Machine-learning estimates, not calculations

{"compound": "Pm-3n W(100) on P4/nmm PrOI(001)", "method": "estimated r2SCAN+rVV10", "remark": "this method failed a lab check: work of separation", "work of separation W_sep [J/m^2]": 0.56}
{"compound": "F-43m ZnSe(110) on I4/mcm BaTe2(112)", "method": "estimated r2SCAN+rVV10", "work of separation W_sep [J/m^2]": 0.5}
{"compound": "I4/mmm In(101)/Fm3̄m Ir(110)", "method": "estimated r2SCAN+rVV10", "work of separation W_sep [J/m^2]": 3.71}
{"compound": "R3̄m KSmS₂(101̄4)/I4̄2d CuBSe₂(101)", "method": "estimated r2SCAN+rVV10", "work of separation W_sep [J/m^2]": 0.66}
{"compound": "Pnma Ir3Si4(100) on P42/nmc ZrO2(001)", "method": "estimated r2SCAN+rVV10", "remark": "this method failed a lab check: work of separation", "work of separation W_sep [J/m^2]": 1.79}
{"compound": "Pm-3m Sc3InN(100) on Im-3m Ta(100)", "method": "estimated r2SCAN+rVV10", "work of separation W_sep [J/m^2]": 2.9}
{"compound": "R-3 Mo3Te4(10-11) on Fm-3m SnTe(100)", "method": "estimated r2SCAN+rVV10", "remark": "this method failed a lab check: work of separation", "work of separation W_sep [J/m^2]": 0.46}
{"compound": "I4/m Hf₅Te₄(110)/Pnma Mg₂SiO₄(100)", "method": "estimated r2SCAN+rVV10", "remark": "this method failed a lab check: work of separation", "work of separation W_sep [J/m^2]": 0.66}
{"compound": "P6/mmm La₁₀Si₈O₃(101̄0)/P6₃/mmc ZrNi₃(0001)", "method": "estimated r2SCAN+rVV10", "work of separation W_sep [J/m^2]": 2.76}
{"compound": "I4/mmm Mn₂Au(001)/P6₃/mmc Dy(101̄1)", "method": "estimated r2SCAN+rVV10", "work of separation W_sep [J/m^2]": 2.96}
{"compound": "Pm3̄m LaCd(110)/Cmcm AgCuS(010)", "method": "estimated r2SCAN+rVV10", "remark": "this method failed a lab check: work of separation", "work of separation W_sep [J/m^2]": 1.97}
{"compound": "Re(0001)/B-terminated YB₂(0001) (aluminium diboride type) interface", "method": "estimated r2SCAN+rVV10", "remark": "this method has passed no lab check, and failed one on pairs that react", "work of separation W_sep [J/m^2]": 6.2}